formula & theory & remark & real part of the refractive index at 633 nm \\
\hline
amorphous P81Hf19 oxide & ML-r2SCAN with HSE06's shift & a learned potential made the glass; this method failed a lab check & 1.61 \\
amorphous Bi34Hf26N27B13 oxide & ML-r2SCAN with HSE06's shift & a learned potential made the glass; this method failed a lab check & 2.12 \\